Estimates for ideal, clean interfaces

orthorhombic ScAlN₂(100) [wurtzite (11-20)]/tetragonal NiSi₃P₄(101) interface by ML-r2SCAN+rVV10 -> work per unit area to separate the interface into two free surfaces 1.63 J m-2
monoclinic Nb₂Se(001)/monoclinic TiS₃(001) interface by ML-r2SCAN+rVV10 (remark: this method failed a lab check: work of separation) -> work per unit area to separate the interface into two free surfaces 0.98 J m-2